Estimated by a model fitted to DFT

formula & space group & case & functional & remark & result \\
\hline
HfO₂ (hafnium dioxide) & Pca2₁ & beryllium interstitial defect complexed with a potassium interstitial defect & surrogate HSE06 & - & binding energy (positive if they attract) (between neutral defects) 0.7 eV \\
4H-carborundum & - & arsenic substitutional on silicon complexed with a bismuth substitutional on silicon & estimated HSE06 & - & binding energy (positive if they attract) (As_Si(+1) + Bi_Si(-1) → As_Si–Bi_Si(0)) 0.42 eV \\
β-gallia & C2/m & sulfur substitutional on oxygen complexed with a tantalum substitutional on gallium & ML-HSE06 & shallow levels aren't counted & transition level above valence band (+6/+4) 0.76 eV \\
CaF2 & Fm-3m & As migration by the interstitial mechanism, fluorite-type, charge -1 & surrogate r²SCAN & - & migration barrier 0.73 eV \\
alpha-Al2O3 & R-3c & Fe on Al's site next to Ga on Al's site & ML-estimated HSE06 & - & binding energy (positive if they attract) (Fe_Al(0) + Ga_Al(0) → Fe_Al–Ga_Al(0)) 0 eV \\
diamond cubic elemental silicon & Fd3̄m & bismuth at a substitutional site complexed with a copper interstitial defect & ML-predicted HSE06 & - & binding energy (positive if they attract) (Fermi level at mid-gap) -0.39 eV \\
wurtzite zinc(II) oxide & - & indium substitutional on zinc complexed with a nitrogen interstitial defect & surrogate HSE06 & shallow levels aren't counted & transition level above valence band (+2/+1) 0.41 eV \\
cubic yttrium(III) oxide & Ia3̄ & sodium substitutional on yttrium complexed with an oxygen-site vacancy & ML-predicted HSE06 & - & binding energy (positive if they attract) (Na_Y(-2) + v_O(+2) → Na_Y–v_O(0)) 1.8 eV \\
h-boron nitride & - & titanium substitutional on boron complexed with a nitrogen-site vacancy & estimated HSE06 & - & binding energy (positive if they attract) (Ti_B(0) + v_N(-1) → Ti_B–v_N(-1)) 4.17 eV \\
TaN & P-6m2 & B migration by the vacancy mechanism, WC-type, on Ta's site, paired with a vacancy of Ta & estimated r²SCAN & - & migration barrier 3.31 eV \\
monoclinic ZrO2 & P21/c & La on Zr's site next to interstitial O & ML-predicted HSE06 & shallow levels aren't counted & transition level above valence band (-1/-3) 2.65 eV \\
alpha-quartz silicon dioxide & P3₂21 & fluorine interstitial defect complexed with a lithium interstitial defect & ML-HSE06 & - & binding energy (positive if they attract) (between neutral defects) 6.88 eV \\
Cu2O & Pn-3m & interstitial Co next to interstitial Li & ML-HSE06 & - & binding energy (positive if they attract) (Co_i(0) + Li_i(0) → Co_i–Li_i(0)) 0.62 eV \\
zircon-type hafnium orthosilicate & - & aluminum substitutional on silicon complexed with a copper substitutional on hafnium & ML-estimated HSE06 & - & binding energy (positive if they attract) (Al_Si(-1) + Cu_Hf(0) → Al_Si–Cu_Hf(-1)) 0.75 eV \\
CdTe (cadmium(II) telluride) & F4̄3m & migration of the tantalum interstitial, zinc-blende, q=+3 & surrogate r²SCAN & - & migration barrier 1.32 eV \\
alpha-gallium(III) nitride & - & indium substitutional on gallium complexed with a niobium substitutional on gallium & ML-estimated HSE06 & shallow levels aren't counted & transition level above valence band (+2/+1) 2.09 eV \\